Estimated by a model fitted to DFT

estimated HSE run on monoclinic ZrO2 [P21/c], La on Zr's site next to Si on O's site finished: pairing energy (energy released on pairing) for E_F at midgap = 1.42 eV
estimated HSE run on diamond cubic elemental silicon, B_Si–Ti_Si finished: pairing energy (energy released on pairing) for B_Si′ + Ti_Si^{×} -> (B_Si–Ti_Si)′ = 0.15 eV